formula	space group	system	functional	result
TlZnBTe4	I-4	-	ML-r2SCAN+rVV10	estimated energy gap 0.59 eV
ScN	Fm-3m	vacancy-mediated scandium self-diffusion, ion charge: 3, path: the easiest	ML-r2SCAN on a learned potential's paths	activation energy for migration 3.38 eV
La2GeTe	I41/amd	-	ML-r2SCAN, quasi-harmonic to first order	direction-averaged linear expansion coefficient αL(300 K) computed with the r2SCAN functional 10.4 ppm/K
(001)-oriented NaAg3Sb4O12 surface	P-4m2	-	ML-DFT (r2SCAN)	ionisation energy 5.12 eV